A fitted model's guesses for possibly hypothetical materials (not simulated directly)

crystal; functional; interface energy [J/m²]
ScNi2/In2AsP(001) interface; ML-r2SCAN; -0.13